Im-3m Na(110) on Pm-3m SrTiO3(100) by ML-r2SCAN+rVV10 with HSE06 band edges (remark: this method failed a lab check) → n-type SBH 0.05 eV
Fm-3m Al(111) on I-42m Cu2CdGeTe4(110) by ML-r2SCAN+rVV10 with HSE06 band edges (remark: this method failed a lab check) → n-type SBH 0.19 eV